Machine-learning estimates, not calculations

When Te at an O site paired with interstitial Ga in monoclinic Ga2O3 is calculated with surrogate HSE06 (remark: shallow levels aren't counted), the +7/+5 level, VBM-referenced is 0.21 eV.

When an extra, interstitial Ga atom beside Y in place of one Ga atom in wurtzite GaN [P63mc] is calculated with ML-predicted HSE06 (remark: shallow levels aren't counted), the thermodynamic charge transition level (+1/-1) from the valence band is 3.1 eV.